Values estimated by a neural network for known or invented materials:

When Zr7TiVPbO20 (P1) is calculated with ML-r²SCAN, the optical dielectric constant calculated with r2SCAN is 5.53.
When O vacancy migration in SrThO3 (Pnma) (ion charge: -2, path: the easiest) is calculated with ML-r²SCAN on a learned potential's paths, the migration energy ΔEm is 0.47 eV.
When Ag2CdSiTe4(110) (I-42m) (from the bulk band edges) is calculated with ML-r²SCAN+rVV10, the valence band maximum below the vacuum level is 5.37 eV.
When the interchange of one Au atom and one Sr atom in SrAu2F8 (P21/c) (charge: 0) is calculated with ML-r²SCAN, the energy cost of swapping two nearby atoms is 3.51 eV.
When the interface between Nb3Ir and InP(100) is calculated with ML-r²SCAN, the specific interfacial energy is 0.32 J m⁻².
We ran ML-HSE06 on TlTaWO6 (Ima2) and found that its high-frequency dielectric constant is 4.51.
When amorphous (Y2O3)0.256(Al2O3)0.248(SiO2)0.286(MgO)0.211 is calculated with ML-r²SCAN (remark: a learned potential made the glass), the energy of formation is -3.31 eV atom⁻¹.
When Sc3VO6 (R-3) is calculated with ML-GW (G0W0@r²SCAN), the predicted bandgap energy is 2.15 eV.
When Si3BP5 (C2/m) is calculated with ML-r²SCAN+rVV10, the predicted bandgap energy is 0.27 eV.
We ran ML-r²SCAN on YN (Fm-3m) (at 300 K) and found that its lattice contribution to thermal conductivity in the isotopically pure limit is 21.3 W/mK.
We ran ML-r²SCAN+rVV10 with HSE06 band edges on P63/mmc AuSn(10-11) on P21/c Ca3WO6(10-1) (remark: this method failed a lab check) and found that its ΦBn is 1.01 eV.
When Ca2Ni3GaSn4 (P-4m2) is calculated with ML-r²SCAN, the enthalpy of formation is -0.40 eV atom⁻¹.
We ran ML-r²SCAN+rVV10 on the (11-20) surface of CuCoTe2 (P3m1) and found that its surface energy per unit area is 0.58 J m⁻².
When P63/mmc Re(10-11) on P4/nmm PbBrF(001) is calculated with ML-r²SCAN+rVV10 with HSE06 band edges (remark: this method failed a lab check), the ΦBn is 0.47 eV.
We ran ML-r²SCAN with HSE06's shift on amorphous (Al2O3)0.35(HfO2)0.571(P2O5)0.079 (remark: a learned potential made the glass; this method failed a lab check) and found that its predicted E_Tauc is 5.91 eV.
We ran ML-r²SCAN on CaZrZn2 (P4/mmm) and found that its plasma frequency is 3.65 eV.